Estimated by a model fitted to DFT

| Compound | System | Method | Remark | -1/-2 level, VBM-referenced [eV] |
|---|---|---|---|---|
| monoclinic HfO2 | complex of Cr at an interstitial site and the Zr_Hf substitutional defect at nearest-neighbour separation | ML-estimated HSE06 | shallow levels aren't counted | 5.41 |